compound & symmetry & theory & remark & result \\
\hline
Ta$_{3}$Nb$_{9}$Zn$_{4}$Ru$_{16}$ & I4/mmm & ML-r2SCAN & - & modulus of rigidity (G) 102 GPa \\
PbZr$_{0.25}$Sn$_{0.75}$O$_{3}$/PbSn$_{0.5}$Ti$_{0.5}$O$_{3}$ heterojunction, strained to BaHf$_{0.75}$Sn$_{0.25}$O$_{3}$ (001) & - & an ML model of a dielectric-dependent hybrid with spin–orbit coupling & this method failed a lab check & CBM of the second layer relative to the first layer -0.2 eV \\